These calculated values have been blurred a little, so none is exact

Calculations on the Zn–vacancy complex (Zn_Cu–V_O) in Cu2O (Pn-3m, no. 224) with approximate DFT-HSE06 yield an association energy (neutral defects, positive means attraction) of 0.22 eV.
Calculations on the P–vacancy complex (P_N–V_Ga) in GaN with approximate DFT-HSE06 (remark: P_N–v_Ga(0) can rearrange into a lower defect; P_N–v_Ga can rearrange into a lower defect) yield an association energy (neutral defects, positive means attraction) of 1.4 eV.
Calculations on the C–vacancy complex (C_Si–V_Si) in 4H-SiC with approximate DFT-HSE06 (remark: C_Si–v_Si can rearrange into a lower defect; v_Si can rearrange into a lower defect) yield an association energy ((C_Si-V_Si) (q = -3) from C_Si (q = 0) + V_Si (q = -3), positive means attraction) of 0.06 eV.
Calculations on the N–vacancy complex (N_O–V_O) in alpha-Al2O3 with approximate DFT-HSE06 yield an association energy ((N_O-V_O) (q = -1) from N_O (q = -1) + V_O (q = 0), positive means attraction) of 0.33 eV.